Properties predicted by machine learning for known or invented materials (not first-principles results).

IrZn/amorphous Al2O3 interface
functional: ML-r2SCAN
remark: a learned potential made the glass
ideal work of separation with unrelaxed surfaces: 1.19 J m-2

InGaSeS (space group P3m1)
functional: ML-r2SCAN+rVV10
bulk modulus B_0: 30.7 GPa

amorphous SiO2/HfO2 with an oxide layer of 75% Mg and 25% Mo
functional: ML-r2SCAN
remark: a learned potential made the glass; this method failed a lab check; the HfO2 is largely crystalline
ΔV_T: -0.279 V

crystalline Ni3Al/amorphous Al2O3 interface
functional: ML-r2SCAN
remark: a learned potential made the glass; this method failed a lab check
EWF: 4.62 eV

HfZrSeO (space group P-62m, No. 189)
functional: ML-r2SCAN, quasi-harmonic to first order
r2SCAN-calculated average linear thermal expansivity at T = 300 K: 7.9 10⁻⁶/K

Pt3Pb/amorphous ZrO2 interface
functional: ML-r2SCAN
remark: a learned potential made the glass; this method failed a lab check
EWF: 4.68 eV

Ca2PdGe (space group R3m, No. 160), neutral point defect V_Ca, at the Ca-rich extreme
functional: ML-r2SCAN+rVV10
formation enthalpy: 2.22 eV

Sn(100)/Bi2O3(010) stack
functional: ML-r2SCAN+rVV10 with HSE06 band edges
E_c − E_F at the interface: 1.03 eV

BaMgAg4(201) surface (space group Cmmm, No. 65)
functional: ML-r2SCAN
work function Φ: 3.09 eV

Fm-3m Au(111) on P-3m1 Nd2O2S(0001)
functional: ML-r2SCAN+rVV10 with HSE06 band edges
remark: this method failed a lab check; 4f levels left out
E_c − E_F at the interface: 2.24 eV

Tm3SnN (space group Pm-3m, No. 221), vacancy-mediated Tm self-diffusion, path: the easiest
functional: ML-r2SCAN on a learned potential's paths
E_m: 1.29 eV

double-layer GeTe2Se6
functional: ML-r2SCAN+rVV10
remark: this method failed a lab check
work of separation W_sep: 0.292 J m-2

ZrSnSiO6 (space group F-43m, No. 216), at T = 300 K
functional: ML-r2SCAN
lattice thermal conductivity κ_l in the absence of isotopic disorder: 14.6 W/(m K)

Na2CdP2O7 (space group P42/mnm)
functional: ML-HSE06
optical permittivity ε_opt: 2.47

I41md NbP(001) on Pnma SrZrO3(010)
functional: ML-r2SCAN+rVV10 with HSE06 band edges
remark: this method failed a lab check
E_c − E_F at the interface: 1.29 eV

cubic RbF(100)/cubic ZrOS(100) interface, fit 2
functional: ML-r2SCAN+rVV10 with HSE06 band edges
ΔE_v (film relative to the substrate): -3.96 eV

NaPu2SiAg4S8 (space group P-3c1, No. 165)
functional: ML-HSE06
estimated band gap: 0.38 eV

V2NiH6 (space group Immm, No. 71)
functional: ML-r2SCAN
electron-phonon resistivity at 300 K: 31.4 uOhm cm

Sr3ScInP4 (space group C2, No. 5)
functional: ML-r2SCAN
estimated band gap: 1.66 eV

Gd2Co2Al (space group Immm, No. 71), neutral point defect V_Co, at the Co-rich extreme
functional: ML-r2SCAN
formation enthalpy: 0.80 eV

CsYAg3PO6 (space group P-1, No. 2), point defect O_i
functional: ML-r2SCAN with HSE06 band edges
remark: further charges may be stable
acceptor ionization energy (-/0): 1.37 eV

BPdSb2 (space group P4/nmm, No. 129)
functional: ML-HSE06 with spin-orbit coupling
estimated band gap: 0.00 eV

Ge/InGaAs (In content 31.25%) heterostructure on a (001) In0.5625Al0.4375P substrate
functional: ML-HSE06 with spin–orbit coupling
remark: this method failed a lab check
ΔE_v (first layer relative to the second layer): 0.48 eV

R32 Ni3Se2(10-11) on P212121 BaSiO3(001)
functional: ML-r2SCAN+rVV10 with HSE06 band edges
remark: this method failed a lab check
E_c − E_F at the interface: 3.34 eV